Surrogate-model predictions

IrGe (001) grown on TbZn (110) | surrogate r²SCAN+rVV10 | separation work: 3.14 J/m2
TiGe$_{2}$ (010) grown on ZnV$_{2}$O$_{6}$ (10$\bar{1}$) | surrogate r²SCAN+rVV10 (remark: this method failed a lab check: work of separation) | separation work: 1.13 J/m2